Estimated by a model fitted to DFT

## hexagonal CuS(0001)/tetragonal CaO2(001)
surrogate r2SCAN+rVV10 results
remark: this method failed a lab check: work of separation
work of separation: 0.7 J/m²

## Fd-3m PrMg2(111) on Fm-3m Co(100)
surrogate r2SCAN+rVV10 results
work of separation: 3.2 J/m²